Neural-network predictions for materials that may not exist:

Compound; Space group; Theory; Conduction-band effective mass [m₀]
SrLaAgSe3; Cmcm; ML-r2SCAN+rVV10; 0.81
Ca2TiS4; Cmmm; ML-DFT (r2SCAN); 1.00
Cs2CeP4O13; C2/m; ML-DFT (r2SCAN); 48
CsPaB2O6; Pmn2_1; ML-DFT (r2SCAN); 29
P30Pb3S8; P6_3mc; ML-r2SCAN+rVV10; 1.36
ordered In1.0625Al0.9375O3; P-1; ML-r2SCAN+rVV10; 0.34
NiPb2O2I2; C2/m; ML-r2SCAN+rVV10; 0.88
Y2CoRuO6; P2_1/c; ML-r2SCAN+U; 5.9
CaGeTe2; Pmn2_1; ML-r2SCAN+rVV10; 0.29
RbHg2CS4; I222; ML-r2SCAN+rVV10; 0.58
C8H10N2O4; P-1; ML-r2SCAN+rVV10; 4.7
Sr10Sn4As3N9; P23; ML-r2SCAN+rVV10; 0.32